# Neural-network predictions for materials that may not exist (not simulated directly)

compound  space group  system  functional  remark  result
trigonal Pb₂Sc₄N₃  No. 164  -  ML-r²SCAN  -  plasma frequency 4.09 eV
(100) orthorhombic Ca₂TlSbS₅ surface  No. 46  from the bulk band edges  ML-HSE  -  ionization potential (IP) 5.72 eV
(001) orthorhombic ZrCu₂Ge₂ surface  No. 63  -  ML-RPBE  -  E_ads of OH (RPBE) -0.45 eV
CuAu(101) on SiO2(0001) (quartz structure)  -  -  ML-r2SCAN+rVV10 with HSE06 band edges  -  n-type SBH 2.75 eV
V4Nb5Se6S36  P3  -  ML-HSE06+D3  -  estimated electronic band gap 1.09 eV
FeCo3Ni3  R3m  (10-14) surface  ML-RPBE  -  ΔE_N (RPBE) -0.17 eV
orthorhombic NbV₂Fe₂P₄Pt₄  No. 24  -  ML-r²SCAN  -  bulk modulus B0 175 GPa
monoclinic Fe₄O(BiO₄)₂  No. 14  interstitial O (Oᵢ), at the defect's most favorable μ limit  ML-r2SCAN with HSE06 band edges  further charges may be stable  formation energy (EF = Eg/2) 1.67 eV